Estimates, from a fitted model

Columns: ML-estimated thermal expansion coefficient α [10⁻⁶/K]; ML-estimated Debye temperature θ_D [K]; ML-estimated thermal conductivity [W/(m K)]
CaHfF6, -1.5 300 4.5
Sr0.05Ca0.95SeO4, 13.9 414 3.7
RbMn0.3Zn0.7F3, 16.3 359 2.2
BaP2S6, 15.6 222 1.4
Na0.94Ti0.8Ni0.2O2 (R-3m), 14.1 583 2.7
Ag0.69Sb0.31, 21.5 185 24
Zn2LaNbO6, 10.0 419 1.8
VCrPtN6O14, 18.4 275 2.2
Au0.05Cd0.95, 28.6 178 66
K2Ni2SeO6 (P6_3/mcm), 22.8 353 2.7
AgAlGe2S6 (C2/c), 9.6 264 0.9
AsCsMg3O10Si2, 9.8 517 2.1
Ho3GaSb4, 12.6 235 12
Mg0.9Zn0.1Ag0.95Sb, 20.2 218 3.2
CaZr3PtO9, 7.8 479 2.6
Ge6F6, 28.1 213 4.2
Si3In4O12, 5.8 504 5.9
HS2As, 27.1 193 2.5
Mn8.229Pd1.56Rh0.065Sn3.146, 17.5 279 5.9
Cd3.76Ca0.001CO0.239, 17.8 216 5.4
Ca3CO5, 12.9 483 3.5
Cr0.7V0.3 (Im-3m), 7.5 544 52
Zr0.19Hf0.81S0.935 (Fm-3m), 9.0 341 15
Hf6N5, 7.0 437 19
Y3AlON, 10.4 446 11
Dy0.75Sm0.25, 10.9 165 8.0
Sr2FeH6, 15.5 430 3.0
TeS3, 27.1 175 1.6
Ni0.97Pt0.03 (Fm-3m), 12.9 450 140
YbGaSi, 14.0 284 13
Hf0.14Ti0.448Sn0.112Pd0.3PbO3, 9.3 299 1.4
MgZrO3 (R-3), 8.1 608 7.6